Calculated results with some random noise added

When aluminum in place of one titanium atom next to a missing oxygen atom in rutile TiO2 is calculated with approximate HSE06 (remark: sensitive to the host's soft mode), the ε(+1/0) referenced to the valence band edge is 3.22 eV.
We ran approximate HSE06 on a complex of lutetium substituting for hafnium and a Mg_Hf substitution in monoclinic HfO2 in P21/c (remark: the host may rearrange around Lu_Hf–Mg_Hf(+1); the host may rearrange around Lu_Hf–Mg_Hf(0)) and found that its transition level above valence band (+1/0) is 0.36 eV.
We ran approximate HSE06 on S on C's site next to a vacancy of C in 4H-SiC in P63mc (remark: S_C–v_C(+4) may not be converged) and found that its +4/+3 charge-state transition energy above the VBM is 0.76 eV.
When As at a Si site paired with Se replacing a Si atom in diamond cubic Si is calculated with approximate HSE06, the +1/0 ionization level above the VBM is 0.76 eV.
We ran approximate HSE06 on the Sb vacancy with the Ga_Sb substitutional defect as its nearest neighbour in zinc-blende GaSb (remark: Ga_Sb–v_Sb(0) may not be converged; Ga_Sb–v_Sb can rearrange into a lower defect) and found that its ε(0/-1) above the valence band maximum is 0.07 eV.
When the Cl_Te-V_Te pair in zinc-blende CdTe is calculated with approximate HSE06 (remark: the host may rearrange around Cl_Te–v_Te(+1)), the +3/+1 thermodynamic level (from VBM) is 0.7 eV.
We ran approximate HSE06 on the nearest-neighbour configuration of Si at a site normally held by Al and C at a site normally held by O in sapphire (Al2O3) and found that its transition level above valence band (0/-1) is 4.51 eV.
We ran approximate HSE06 on a Ta_Hf substitution paired with a missing Zr atom in HfZrO4 in Pc (an ordered alloy) (remark: Ta_Hf–v_Zr can rearrange into a lower defect) and found that its E(-3/-4) − E_VBM is 5.39 eV.
We ran approximate HSE06 on the Be_Ga substitutional defect directly beside one In atom in place of a host Ga atom in β-Ga2O3 and found that its ε(0/-1) referenced to the valence band edge is 0.86 eV.
We ran approximate HSE06 on the first-neighbour pair formed by one O atom in place of a host N atom and the V_N defect in hexagonal BN (remark: O_N–v_N(+1) has rearranged away from the named sites; O_N–v_N can rearrange into a lower defect) and found that its transition level for +2/+1 relative to the VBM is 1.92 eV.
When an As_Si substitution next to C replacing an O atom in α-quartz SiO2 is calculated with approximate HSE06 (remark: As_Si–C_O(-3) has rearranged away from the named sites; the host may rearrange around As_Si–C_O(-3); As_Si–C_O(-3) may not be converged; As_Si–C_O can rearrange into a lower defect), the (-1/-3) level measured from the valence band maximum is 6.61 eV.
We ran approximate HSE06 on the nearest-neighbour pair of the Ga monovacancy and a vacancy on the As sublattice in zinc-blende GaAs in F-43m and found that its transition level above valence band (+1/0) is 0.23 eV.
We ran approximate HSE06 on a complex of Ca replacing an Al atom and an Y atom occupying an Al site in 2H-AlN and found that its transition level above valence band (0/-1) is 1.38 eV.
We ran approximate HSE06 on a nearest-neighbor pair of a missing Ca atom and substitutional La on the Ca sublattice in fluorite CaF2 (remark: the host may rearrange around La_Ca–v_Ca(+2); a lower state of La_Ca–v_Ca(+2) may be missing; the host may rearrange around La_Ca–v_Ca(+1)) and found that its +2/+1 level, VBM-referenced is 1.11 eV.
We ran approximate HSE06 on substitutional Cl on the S sublattice next to a vacant W site in 2H-WS2 and found that its -1/-2 ionization level above the VBM is 1.48 eV.
When a complex of sodium at a magnesium site and a vacant magnesium site in B1 MgO is calculated with approximate HSE06, the (-1/-2) level measured from the valence band maximum is 1.38 eV.
When a complex of fluorine in place of one oxygen atom and yttrium at a hafnium site in hafnon, HfSiO4 is calculated with approximate HSE06, the ε(+1/0) above the valence band maximum is 0.31 eV.
When one N atom in place of a host C atom directly beside the Si_C substitutional defect in diamond (C) is calculated with approximate HSE06, the location of ε(0/-1) above the valence band edge is 4.04 eV.
When the nearest-neighbour pair of a vacancy on the O sublattice and a vacancy on the O sublattice in sinoite (Si2N2O) is calculated with approximate HSE06, the energy of the 0/-1 transition above the valence band top is 5.11 eV.
We ran approximate HSE06 on substitutional Si on the Zr site with F at an interstitial site as its nearest neighbour in monoclinic ZrO2 (remark: the host may rearrange around Si_Zr–F_i(0); Si_Zr–F_i can rearrange into a lower defect) and found that its E(0/-1) − E_VBM is 1.51 eV.
We ran approximate HSE06 on a nearest-neighbor pair of a missing silicon atom and a carbon atom occupying a silicon site in SiGe, ordered as zinc blende (the real alloy is random) (remark: C_Si–v_Si(0) can rearrange into a lower defect; C_Si–v_Si can rearrange into a lower defect) and found that its ε(0/-1) above the valence band maximum is -0.23 eV.
We ran approximate HSE06 on a complex of a P_N substitution and phosphorus on the nitrogen site in wurtzite GaN and found that its ε(+2/0) referenced to the valence band edge is 0.51 eV.
We ran approximate HSE06 on an extra O atom between lattice sites in the first coordination shell of one H atom in an interstitial position in crystalline InGaZnO4, with Ga and Zn ordered in rows and found that its (+2/+1) level measured from the valence band maximum is 0.23 eV.
We ran approximate HSE06 on O substituting for S paired with the F_S substitutional defect at nearest-neighbour distance in bulk 2H-MoS2 and found that its 0/-1 thermodynamic level (from VBM) is 1.58 eV.
We ran approximate HSE06 on F occupying one O site and N substituting for O side by side in quartz-type GeO2 (remark: F_O–N_O(+1) has rearranged away from the named sites; F_O–N_O(0) has rearranged away from the named sites) and found that its thermodynamic +1/0 level above the valence band is 1.21 eV.
When interstitial hydrogen beside fluorine replacing an oxygen atom in bixbyite Sc2O3 is calculated with approximate HSE06, the ε(+2/0) − E_V is 3.17 eV.
We ran approximate HSE06 on the Ti_Si substitutional defect next to substitutional C on the N site in β-Si3N4 and found that its thermodynamic charge transition level (+1/0) from the valence band is 0.87 eV.
When Zn on the Sn site beside F in place of one O atom in rutile SnO2 is calculated with approximate HSE06, the transition level above valence band (0/-1) is 0.88 eV.
When S on As's site next to a vacancy of In in CuAu-type InGaAs2 (an ordered alloy) is calculated with approximate HSE06, the thermodynamic charge transition level (0/-1) from the valence band is -0.26 eV.
We ran approximate HSE06 on an empty Ge lattice site with the F interstitial as its nearest neighbour in germanium and found that its position of the 0/-1 level above the VBM is 0.87 eV.